Estimated by a model fitted to DFT

{"formula": "MnAs(10-10)/Ru(0001) junction", "xc": "ML-r2SCAN+rVV10", "ideal work of separation [J m⁻²]": 2.86}
{"formula": "P63/mcm Hf5Si3(10-10) on Pnma LaInO3(100)", "xc": "ML-r2SCAN+rVV10", "remark": "this method failed a lab check: work of separation", "ideal work of separation [J m⁻²]": 3.49}
{"formula": "I4/mmm Pt2Si(112) on Pm-3m TlBr(100)", "xc": "ML-r2SCAN+rVV10", "remark": "this method failed a lab check: work of separation", "ideal work of separation [J m⁻²]": 0.72}
{"formula": "Pd3Te2(021)/CaTi2O4(001) junction", "xc": "ML-r2SCAN+rVV10", "ideal work of separation [J m⁻²]": 1.64}
{"formula": "KHoS2(10-14)/AlSb(110) junction", "xc": "ML-r2SCAN+rVV10", "ideal work of separation [J m⁻²]": 0.57}
{"formula": "LaSe(100)/SrZrN2(10-14) junction", "xc": "ML-r2SCAN+rVV10", "remark": "this method failed a lab check: work of separation", "ideal work of separation [J m⁻²]": 0.75}
{"formula": "Ni3P(110)/LiAlSi(100) junction", "xc": "ML-r2SCAN+rVV10", "remark": "this method failed a lab check: work of separation", "ideal work of separation [J m⁻²]": 2.62}
{"formula": "Y4C5(010)/Ru7B3(0001) junction", "xc": "ML-r2SCAN+rVV10", "ideal work of separation [J m⁻²]": 4.74}